Crystal  Symmetry  System  Method  Ionization potential [eV]
Ca1 Cd1 Se2  R-3m  (11-20) surface  ML-r²SCAN  5.2